Estimated by a model fitted to DFT

1. tetragonal ZrO2, Ga_i migration, +3 charge state: ML-r2SCAN migration barrier 1.99 eV
2. β-Ga2O3, He_i migration, neutral: ML-predicted HSE06 migration barrier 0.56 eV
3. 3C-SiC, diffusion of silicon-site strontium via silicon vacancies, neutral: ML-predicted r2SCAN migration barrier 4.79 eV